These calculated values have been blurred a little, so none is exact.

Using approximate HSE06, we find that the binding energy (> 0 is attractive) for neutral pair from neutral constituents for a Cu–In defect pair (Cu_{i}–In_{Si}) in diamond cubic silicon is 1.70 eV.
With the approximate HSE06 functional, the binding energy (> 0 is attractive) for neutral pair from neutral constituents for C on O's site next to Mg on Hf's site in HfZrO4 (Pc, an ordered alloy) (remark: the host may rearrange around Mg_Hf(0)) works out to 5.5 eV.
For a H–N defect pair (H_{i}–N_{O}) in theta-alumina (C2/m, monoclinic), we find the approximate HSE06 binding energy (> 0 is attractive) for neutral pair from neutral constituents to be about 4.66 eV.
This section concerns a Zr–Hf defect pair (Zr_{Al}–Hf_{Al}) in wurtzite aluminum nitride (P6_3mc, hexagonal), whose binding energy (> 0 is attractive) for neutral pair from neutral constituents in approximate HSE06 is about 1.7 eV.
Within approximate HSE06, the binding energy (> 0 is attractive) for neutral pair from neutral constituents for Al on Si's site next to interstitial H in 4H-SiC (P63mc) comes to 3.65 eV.
The approximate HSE06 data give the binding energy (> 0 is attractive) for neutral pair from neutral constituents for F on O's site next to Mg on Ti's site in anatase TiO2 (I41/amd) as about 2.50 eV.
The approximate HSE06 result for the binding energy (> 0 is attractive) for neutral pair from neutral constituents of a H–As defect pair (H_{i}–As_{N}) in wurtzite gallium nitride (P6_3mc, hexagonal) is about 0.06 eV.
Modelling a Si–F defect pair (Si_{Ge}–F_{O}) in rutile germanium dioxide (P4_2/mnm, tetragonal) with approximate HSE06, one finds that the binding energy (> 0 is attractive) for neutral pair from neutral constituents is about 0.2 eV.
For reference, the approximate HSE06 binding energy (> 0 is attractive) for neutral pair from neutral constituents for an O–Mg defect pair (O_{C}–Mg_{C}) in cubic diamond (carbon) is about 6.11 eV.
The approximate HSE06 functional places the binding energy (> 0 is attractive) for neutral pair from neutral constituents for a H–Y defect pair (H_{i}–Y_{Ge}) in α-quartz germanium dioxide (remark: Y_Ge can rearrange into a lower defect) at 5.10 eV.
With the approximate HSE06 functional, the binding energy (> 0 is attractive) for neutral pair from neutral constituents for an O–Al defect pair (O_{N}–Al_{B}) in hexagonal boron nitride works out to 2.06 eV.
For a H–Na defect pair (H_{i}–Na_{Zn}) in cubic zinc sulfide, the approximate HSE06 binding energy (> 0 is attractive) for neutral pair from neutral constituents is about 3.95 eV.
For a Zn–C defect pair (Zn_{Ga}–C_{As}) in zinc blende gallium arsenide, the binding energy (> 0 is attractive) for neutral pair from neutral constituents at the approximate HSE06 level of theory is -0.59 eV.
Evaluating the binding energy (> 0 is attractive) for neutral pair from neutral constituents for La on Zr's site next to interstitial F in monoclinic ZrO2 (P21/c) (remark: the host may rearrange around La_Zr–F_i(0); the host may rearrange around F_i(0); F_i can rearrange into a lower defect) with approximate HSE06 gives 2.40 eV.
If approximate HSE06 is used for a P–Al defect pair (P_{Si}–Al_{Si}) in orthorhombic disilicon dinitride oxide (Cmc2_1, orthorhombic), the resulting binding energy (> 0 is attractive) for neutral pair from neutral constituents is 5.22 eV.
